Surrogate-model predictions

tetragonal ZrO₂ [P4₂/nmc], migration of the Ti interstitial, 4+ charge state by ML-r2SCAN -> migration barrier 2.51 eV
rutile GeO₂ [P4₂/mnm], migration of the Be interstitial, 2+ charge state by estimated HSE06 -> migration barrier 0.71 eV
zinc blende ZnTe [F4̄3m], migration of the Br interstitial, 1+ charge state by ML-predicted r2SCAN -> migration barrier 0.68 eV
3C-SiC [F4̄3m], migration of the Li_C–V_C pair, 2- charge state by ML-predicted HSE06 -> migration barrier 4.6 eV
wurtzite BeO [P6₃mc], migration of the P interstitial, 1+ charge state by surrogate r2SCAN -> migration barrier 1.61 eV
Si [Fd-3m], Bi migration by the vacancy mechanism, diamond-cubic, on Si's site, paired with a vacancy of Si, charge 0 by estimated r2SCAN -> migration barrier 1.94 eV
θ-Al₂O₃ [C2/m], migration of the Sr interstitial, 2+ charge state by surrogate r2SCAN -> migration barrier 1.15 eV
diamond-cubic C [Fd3̄m], migration of the Y interstitial, 1+ charge state by ML-predicted r2SCAN -> migration barrier 2.86 eV
hexagonal BN [P6₃/mmc], migration of the Cl_N–V_N pair, 3+ charge state by estimated r2SCAN -> migration barrier 4.17 eV
zinc blende GaSb [F4̄3m], migration of the Be interstitial, 2+ charge state by ML-estimated r2SCAN -> migration barrier 0.57 eV
Y2O3 [Ia-3], B migration by the interstitial mechanism, bixbyite, charge -1 by ML-predicted HSE06 -> migration barrier 1.65 eV
zinc blende GaP [F4̄3m], migration of the O_P–V_P pair, 2+ charge state by estimated r2SCAN -> migration barrier 2.69 eV
Sc2O3 [Ia-3], W migration by the interstitial mechanism, bixbyite, charge +6 by ML-r2SCAN -> migration barrier 2.33 eV
diamond-cubic Ge [Fd3̄m], migration of the Si interstitial, 2+ charge state by ML-r2SCAN -> migration barrier 0.98 eV
orthorhombic Si₂N₂O [Cmc2₁], migration of the Zn interstitial, 1+ charge state by estimated HSE06 -> migration barrier 0.45 eV
fluorite-type NiSi₂ [Fm3̄m], migration of the Lu_Si–V_Si pair by estimated r2SCAN -> migration barrier 2.15 eV
wurtzite GaN [P6₃mc], migration of the Fe_Ga–V_Ga pair, 2+ charge state by surrogate r2SCAN -> migration barrier 2.68 eV
β-Ga₂O₃ [C2/m], migration of the Mo interstitial, 3+ charge state by surrogate HSE06 -> migration barrier 1.52 eV
polar orthorhombic HfO₂ [Pca2₁], migration of the Fe_Hf–V_Hf pair, neutral charge state by ML-estimated r2SCAN -> migration barrier 2.86 eV
bcc Ta [Im3̄m], migration of the Sr_Ta–V_Ta pair by estimated r2SCAN -> migration barrier 1.25 eV
rhombohedral YOF [R3̄m], migration of the Sb interstitial, 3+ charge state by ML-predicted r2SCAN -> migration barrier 2.08 eV
hexagonal La₂O₃ [P3̄m1], migration of the Re_La–V_La pair, 1+ charge state by ML-estimated HSE06 -> migration barrier 2.31 eV
rock salt MgO [Fm3̄m], migration of the Nb interstitial, 2+ charge state by surrogate r2SCAN -> migration barrier 1.33 eV
anatase TiO₂ [I4₁/amd], migration of the F_O–V_O pair, 1+ charge state by surrogate r2SCAN -> migration barrier 2.22 eV